Fm-3m Co2MnSi(111)/Cmcm CaAg(001) by ML-r2SCAN+rVV10 (remark: this method failed a lab check) -> work of separation 2.54 J/m²
Pm-3m TmMg(111)/Pnma BiF3(100) by ML-r2SCAN+rVV10 (remark: this method failed a lab check) -> work of separation 4.25 J/m²
P6/mmm YSi2(10-10) on R-3m Cs2O(0001) by ML-r2SCAN+rVV10 (remark: this method failed a lab check) -> work of separation 0.46 J/m²
Fm-3m Ar(110) on P42/mnm SnO2(110), fit 2 by ML-r2SCAN+rVV10 (remark: this method failed a lab check) -> work of separation 0.20 J/m²
I41/amd Sn(101)/P63/mmc PtSn(10-10) by ML-r2SCAN+rVV10 (remark: this method failed a lab check) -> work of separation 1.47 J/m²
R3c BaB2O4(11-20) on I4/mmm WGe2(110) by ML-r2SCAN+rVV10 (remark: this method failed a lab check) -> work of separation 0.86 J/m²
Pm-3m LaPd3(111) on Pm-3m SrHg(110), fit 2 by ML-r2SCAN+rVV10 (remark: this method failed a lab check) -> work of separation 1.88 J/m²
Pm-3m HfIr3(100) on Pnma CaZrO3(001) by ML-r2SCAN+rVV10 (remark: this method failed a lab check) -> work of separation 2.43 J/m²
Fm-3m Al(100)/F-43m HoNiSb(100) by ML-r2SCAN+rVV10 (remark: this method failed a lab check) -> work of separation 2.26 J/m²
Pm-3m AuZn(100)/I4/mmm Sr2ZnN2(110) by ML-r2SCAN+rVV10 (remark: this method failed a lab check) -> work of separation 1.62 J/m²
Fd-3m C(100)/P63/mmc Hf(10-11) by ML-r2SCAN+rVV10 (remark: this method failed a lab check) -> work of separation 5.77 J/m²
Cmcm ScGe2(021)/P21/c TaON(11-1) by ML-r2SCAN+rVV10 (remark: this method failed a lab check) -> work of separation 1.27 J/m²
P61 In2Se3(10-10)/R-3m RbDyS2(0001) by ML-r2SCAN+rVV10 (remark: this method failed a lab check) -> work of separation 0.60 J/m²
R-3c LaCuO3(11-20)/I-42m Cu2ZnGeSe4(101) by ML-r2SCAN+rVV10 (remark: this method failed a lab check) -> work of separation 1.38 J/m²
P63/mmc MoS2(0001)/P4/nmm SrHBr(001) by ML-r2SCAN+rVV10 (remark: this method failed a lab check) -> work of separation 0.23 J/m²
P-3m1 CaMg2N2(0001)/Cmc21 Cs2Se3(010) by ML-r2SCAN+rVV10 (remark: this method failed a lab check) -> work of separation 0.35 J/m²